* SrY4In9AgSnPd12 (R-3m): ML-DFT (r2SCAN) estimated band gap Eg 0.0 eV
* amorphous Si95W5 oxynitride with 66% N: ML-DFT (r2SCAN) (remark: a learned potential made the glass) static dielectric constant 8
* Fm-3m KCl(110) on Fd-3m Ge(110), fit 4: ML-r2SCAN+rVV10 (remark: this method failed a lab check) work of separation 0.3 J m-2
* Si7Ni15Pd8Pt4 (No. 119), (001) surface plane: ML-DFT (r2SCAN) work function φ 4.8 eV
* RbThTe2F (No. 11), F diffusion via vacancies, ion charge: -1, path: the easiest: ML-HSE06 on a learned potential's paths migration energy barrier 1.0 eV
* H3Co(CN)6 (No. 14): ML-DFT (r2SCAN) static relative permittivity 3.7
* HfAl3 (P6/mmm): ML-DFT (r2SCAN) K0 113 GPa
* amorphous Sn40Li38Zn22 oxide: ML-DFT (r2SCAN) (remark: a learned potential made the glass) static dielectric constant 13
* CNiSi (No. 26), (130) surface plane: an ML model of the study of adsorption in HSE06+D4 (starting from r2SCAN's structures) adsorption energy of fluorine from HSE06 with the D4 dispersion correction -1.4 eV
* MnSi2B2O8 (No. 14): ML-r2SCAN+U modulus of rigidity 68 GPa
* Y5Sn3 on ZnS(001): ML-r2SCAN with HSE06 band edges (remark: this method failed a lab check) Schottky barrier Φn 0.8 eV
* film of tantalum digermanide (10-11) on Mg2PN3(100): ML-r2SCAN+rVV10 with HSE06 band edges (remark: this method failed a lab check) Schottky barrier Φn 3.0 eV
* monolayer GeS on Ag(111): ML-r2SCAN+rVV10 unrelaxed work of separation W_sep 0.8 J m-2
* iridium(110) with a zirconium(0001) overlayer, coincidence cell 2: ML-r2SCAN+rVV10 (remark: this method failed a lab check) work of separation 6.2 J m-2
* Si0.03125Ge0.96875/Si0.46875Ge0.53125 on Si(001): ML-HSE06 + SOC (remark: this method failed a lab check) valence band lineup (Si0.03125Ge0.96875 measured from Si0.46875Ge0.53125) 0.5 eV
* amorphous Mg0.44Zn0.24Si0.18Sn0.14O1.32: ML-DFT (r2SCAN) (remark: a learned potential made the glass) static dielectric constant 10